- Sr3MoO6 [#12]: ML-r²SCAN hole mass 3.2 m_e
- K2CaZn2Se4 [C2/m]: ML-r2SCAN+rVV10 hole mass 0.88 m_e